These calculated values have been blurred a little, so none is exact.

The approximate r2SCAN+rVV10 with HSE06 band edges number for the barrier height for holes going from the bottom layer to the top layer of 1L-TeO2/1L-HfNBr (remark: this method failed a lab check: barrier for holes) is about -0.9 eV.
The value we adopt for the approximate r2SCAN+rVV10 with HSE06 band edges barrier height for holes going from the bottom layer to the top layer of Mo0.25W0.75Se2 on WSSe (remark: this method failed a lab check: barrier for holes) is about 0.1 eV.
For 1L-GeSe/1L-PtSe2 (remark: this method failed a lab check: barrier for holes), the approximate r2SCAN+rVV10 with HSE06 band edges barrier height for holes going from the bottom layer to the top layer is about -1.1 eV.
We consider 1L-ZrSe2/1L-PtSTe (remark: unreliable, as it has next to no gap; this method failed a lab check: barrier for holes), for which the approximate r2SCAN+rVV10 with HSE06 band edges barrier height for holes going from the bottom layer to the top layer is 0.70 eV.
Note on 1L-MoS2/1L-MoO3 (remark: unreliable, as it has next to no gap; this method failed a lab check: barrier for holes): barrier height for holes going from the bottom layer to the top layer with approximate r2SCAN+rVV10 with HSE06 band edges is -2.9 eV.
The value we adopt for the approximate r2SCAN+rVV10 with HSE06 band edges barrier height for holes going from the bottom layer to the top layer of MoO3 on Bi2Te3 (remark: unreliable, as it has next to no gap; this method failed a lab check: barrier for holes) is 2.69 eV.
Estimated barrier height for holes going from the bottom layer to the top layer for 1L-PtS2/1L-WS2 (remark: this method failed a lab check: barrier for holes) (approximate r2SCAN+rVV10 with HSE06 band edges): about 1.4 eV.
We consider 1L-phosphorene/1L-antimonene (remark: this method failed a lab check: barrier for holes), for which the approximate r2SCAN+rVV10 with HSE06 band edges barrier height for holes going from the bottom layer to the top layer is about 0.04 eV.
According to approximate r2SCAN+rVV10 with HSE06 band edges, the barrier height for holes going from the bottom layer to the top layer for 1L-MoSeS/1L-BiTeCl (remark: this method failed a lab check: barrier for holes) equals -0.56 eV.
